Machine-learning estimates, not calculations

CoAsS(010)/NaInS2(10-14) interface by ML-estimated r2SCAN+rVV10 -> interface separation energy 0.8 J m-2
ZrSiS(001)/Ca2GeO4(100) interface by ML-estimated r2SCAN+rVV10 (remark: this method failed a lab check: work of separation) -> interface separation energy 0.4 J m-2
I41md TaAs(001) on P-421c Pd4Se(001) by ML-estimated r2SCAN+rVV10 -> interface separation energy 4.8 J m-2
Te(10-10)/Rh2S3(100) interface by ML-estimated r2SCAN+rVV10 -> interface separation energy 0.9 J m-2